compound & space group & functional & result \\
\hline
CaAgAuAl$_2$ & Imm2 & ML-DFT (r2SCAN) & plasma frequency 6.05 eV \\
SrEu$_7$H$_{20}$Os$_4$ & P3m1 & ML-DFT (r2SCAN) & plasma frequency 0.39 eV \\
Y$_2$Ru$_5$GaB$_2$ & P4/mbm & ML-DFT (r2SCAN) & plasma frequency 3.56 eV \\
Zr$_3$In$_6$Fe & Cmmm & ML-DFT (r2SCAN) & plasma frequency 2.72 eV \\
Sr$_2$Ca$_3$Pd$_4$ & P$\bar{3}$m1 & ML-DFT (r2SCAN) & plasma frequency 3.08 eV \\
ZrRuRhGa & I-4m2 & ML-DFT (r2SCAN) & plasma frequency 2.40 eV \\
YIn$_6$ZrO$_{12}$ & R$\bar{3}$ & ML-DFT (r2SCAN) & plasma energy in r2SCAN 2.45 eV \\
ZrMgPd$_2$Ga$_2$ & P$\bar{3}$m1 & ML-DFT (r2SCAN) & plasma frequency 5.52 eV \\
Pb$_2$Au$_3$In$_4$Si$_2$ & Cmmm & ML-DFT (r2SCAN) & plasma frequency 5.13 eV \\
V$_2$PtC & P6$_3$/mmc & ML-r2SCAN, from the Fermi surface & mean plasma frequency 4.81 eV \\
LaMgZn & Imma & ML-DFT (r2SCAN) & plasma frequency 3.84 eV \\
ZrInBi & P-1 & ML-r2SCAN+rVV10 & plasma frequency 3.49 eV \\
Lu4GaTe3 & Cmmm & ML-r2SCAN+rVV10 & plasma frequency 3.65 eV \\
AgBrF & Cm & ML-r2SCAN+rVV10 & plasma frequency 2.20 eV \\
SrMgAg$_2$Au$_4$ & R$\bar{3}$m & ML-DFT (r2SCAN) & plasma frequency 5.64 eV \\
Ca$_2$Mg$_3$Zn$_4$ & C2/m & ML-DFT (r2SCAN) & plasma frequency 4.85 eV \\